Output of a DFT surrogate for real and hypothetical materials (not first-principles results).

When InGaSb2(112) [zincblende (110)]/InAs(110) is calculated with ML-r2SCAN+rVV10 with HSE06 band edges, the VBO (InGaSb2 relative to InAs) is 0.6 eV. When the Sb_{Si} defect in beta-FeSi2 is calculated with ML-r2SCAN with HSE06 band edges (remark: further charges may be stable), the ε(1+/0) − Ev is 1.4 eV. We ran ML-r²SCAN on the (10-12) surface of LaLiGe (P63mc) and found that its meta-GGA (r2SCAN) adsorption energy for *O is -2.7 eV. When Pd3Pt5Si2 (P4/mbm, #127) is calculated with ML-r²SCAN, the enthalpy of formation is -0.5 eV per atom.